Estimated by a model fitted to DFT

{"formula": "hafnon (HfSiO4)", "case": "tantalum substitutional on silicon neighboring a tantalum substitutional on silicon (TaSi–TaSi)", "xc": "surrogate HSE", "remark": "shallow levels aren't counted", "ε(+/0) − Ev [eV]": 5.12}
{"formula": "theta-Al2O3", "case": "potassium substitutional on aluminum neighboring a copper substitutional on aluminum (KAl–CuAl)", "xc": "ML-predicted HSE", "remark": "shallow levels aren't counted", "ε(0/-) − Ev [eV]": 1.74}
{"formula": "rutile TiO2", "case": "rhenium substitutional on titanium neighboring a silver substitutional on titanium (ReTi–AgTi)", "xc": "ML-HSE", "remark": "shallow levels aren't counted", "ε(-/2-) − Ev [eV]": 2.73}
{"formula": "wurtzite GaN", "sg": "P63mc", "case": "As on N's site next to interstitial Cu", "xc": "ML-estimated HSE", "remark": "shallow levels aren't counted", "ε(+/-) − Ev [eV]": 3.04}
{"formula": "monoclinic ZrO2", "case": "tantalum substitutional on zirconium neighboring a tin substitutional on zirconium (TaZr–SnZr)", "xc": "ML-estimated HSE", "remark": "shallow levels aren't counted", "ε(-/2-) − Ev [eV]": 4.92}
{"formula": "cassiterite (SnO2)", "case": "scandium substitutional on tin neighboring an arsenic substitutional on oxygen (ScSn–AsO)", "xc": "ML-HSE", "remark": "shallow levels aren't counted", "ε(5+/4+) − Ev [eV]": 0.33}
{"formula": "4H-SiC", "sg": "P63mc, No. 186", "case": "sulfur substitutional on carbon neighboring a palladium substitutional on carbon (SC–PdC)", "xc": "ML-estimated HSE", "remark": "shallow levels aren't counted", "ε(2+/+) − Ev [eV]": 1.19}
{"formula": "cubic Sc2O3", "sg": "Ia-3, No. 206", "case": "lithium interstitial defect neighboring a silicon substitutional on scandium (Li_i–Si_Sc)", "xc": "surrogate HSE", "remark": "shallow levels aren't counted", "ε(0/2-) − Ev [eV]": 5.54}